A fitted model's guesses for possibly hypothetical materials:

CsRbPb$_2$ (space group I4$_1$/acd) was studied in ML-r²SCAN and r²SCAN+rVV10, where its high-frequency relative permittivity equals 10.3. Cs4CdSbAs (space group R3m) was studied in ML-HSE06, on the structure from r²SCANh, where its ion-clamped dielectric constant from the HSE06 hybrid functional equals 5.04. Tl$_2$As$_6$Se$_2$S$_9$ (space group C2) was studied in ML-r2SCAN, where its high-frequency relative permittivity equals 7.24. LiAlTe$_2$ (space group I4/mcm) was studied in ML-HSE06, where its high-frequency relative permittivity equals 6.34. Within ML-r2SCAN, CaLa4Cu6S10 (space group P-1) is found to have a r2SCAN high-frequency relative permittivity of 8.0. LaPr$_3$Ga$_4$O$_{12}$ (space group Pm) was studied in ML-r2SCAN, where its r2SCAN high-frequency relative permittivity equals 4.50. Within ML-r²SCAN and r²SCAN+rVV10, Rb3CaY3Te7 (space group R3m) is found to have a high-frequency relative permittivity of 5.89. NbVO5 (space group P4/n) was studied in ML-HSE06, where its high-frequency relative permittivity equals 4.68. Within ML-r²SCAN and HSE06, Ac2SeF4 (space group R-3m) is found to have a high-frequency relative permittivity of 3.57. Within ML-PBE0, ZrRuO$_4$ (space group I4$_1$/amd) is found to have a high-frequency relative permittivity of 6.73. YSbSe3 (space group P21/c) was studied in ML-r²SCANh, where its high-frequency relative permittivity equals 8.7. KSr$_2$AlAs$_2$Se (space group P2/m) was studied in ML-r2SCAN, where its r2SCAN high-frequency relative permittivity equals 6.11.